Estimates, from a fitted model

ML-estimated electronic permittivity:
Mg(BeSb)2 = 12.4
Al0.192La0.448In0.13Ga0.23N = 6.5
Na3HgIBr4 = 3.12
SrDyInO4 = 3.94
CaO1.6S0.4 = 3.13
Al0.77In0.23N = 4.56
BaLa2Rh2O7 = 6.2
K9Er2Cl15 = 2.46
InAl2N3 = 4.74
La0.97Nd0.03P = 13.5
CaGaF5 = 1.94
Mn0.02PZn0.98SnAs = 10.9
GeP2S6 = 5.2